A fitted model's guesses for possibly hypothetical materials (not first-principles results).

Calculations on the Cs-Sc-Ru-Ir compound CsSc3Ru2Ir in I4/mmm with ML-GGA-PBEsol yield a Young's modulus (Y) of 58 GPa.

With ML-r²SCAN, we obtain for barium lanthanum sulfide (BaLa4S5) in P4/mmm a σ_abs/V for a small spherical nanoparticle in water at λ = 700–1350 nm of 22 μm²/μm³.